Machine-learning estimates, not calculations

Formula	Space group	System	Functional	Remark	Result
baddeleyite-type hafnia	-	P incorporated on the Hf sublattice paired with W incorporated on the Hf sublattice	ML-predicted HSE	-	complex binding energy for Fermi level at the host's own trapped hole's level (> 0 is attractive) 0.39 eV
ZnTe	F-43m	Ta on Zn's site next to a vacancy of Te	surrogate HSE	-	complex binding energy for p-type limit, E_F = E_v (> 0 is attractive) -0.54 eV
tungstenite (tungsten disulfide)	P6_3/mmc	Si incorporated on the S sublattice paired with interstitial Na	ML-estimated HSE	-	complex binding energy for Si_S^1- + Na_i^1+ → (Si_S-Na_i)^0 (> 0 is attractive) 0.64 eV
Si (silicon)	-	substitutional N paired with substitutional Pd	ML-estimated HSE	-	complex binding energy for neutral pair from neutral constituents (> 0 is attractive) 1.55 eV
GaAs (gallium arsenide)	-	interstitial Ge (Ge_i) diffusion, q = +1	ML-predicted r²SCAN	-	migration barrier 0.64 eV
bixbyite scandia	-	interstitial Co (Co_i) diffusion, q = +1	estimated r²SCAN	-	migration barrier 1.36 eV
SiC	P63mc	K migration by the vacancy mechanism, 4H, on C's site, paired with a vacancy of C, charge +1	estimated r²SCAN	-	migration barrier 5.21 eV
α-quartz silica	-	N incorporated on the O sublattice paired with interstitial Cu	surrogate HSE	shallow levels aren't counted	transition level ε(2+/1+) measured from the VBM 0.73 eV
hexagonal La2O3	P-3m1	Nb on La's site next to interstitial Na	ML-estimated HSE	-	complex binding energy for Nb_La^2+ + Na_i^1+ → (Nb_La-Na_i)^3+ (> 0 is attractive) 0.2 eV
ZnO (zinc oxide)	-	Mn incorporated on the Zn sublattice paired with interstitial Be	ML-predicted HSE	-	complex binding energy for neutral pair from neutral constituents (> 0 is attractive) 0.41 eV
sphalerite (zinc sulphide)	-	Nb incorporated on the Zn sublattice paired with P incorporated on the S sublattice	surrogate HSE	-	complex binding energy for neutral pair from neutral constituents (> 0 is attractive) 2.68 eV
zinc-blende AlAs	F-43m	Sc on Al's site next to Si on Al's site	ML-estimated HSE	-	complex binding energy for Sc_Al^0 + Si_Al^1+ → (Sc_Al-Si_Al)^1+ (> 0 is attractive) 0.05 eV
β-gallium(III) oxide	C2/m	Ti incorporated on the Ga sublattice paired with interstitial N	estimated HSE	shallow levels aren't counted	transition level ε(1+/0) measured from the VBM 1.96 eV
bixbyite indium(III) oxide	Ia-3	Al incorporated on the In sublattice paired with C incorporated on the In sublattice	ML-predicted HSE	-	complex binding energy for neutral pair from neutral constituents (> 0 is attractive) 0.4 eV
baddeleyite (zirconium dioxide)	-	interstitial Cu paired with interstitial H	ML-predicted HSE	shallow levels aren't counted	transition level ε(3+/2+) measured from the VBM 2.08 eV
HfSiO4	I41/amd	Be on Hf's site next to Re on Hf's site	estimated HSE	-	complex binding energy for Be_Hf^1- + Re_Hf^3+ → (Be_Hf-Re_Hf)^2+ (> 0 is attractive) 1.13 eV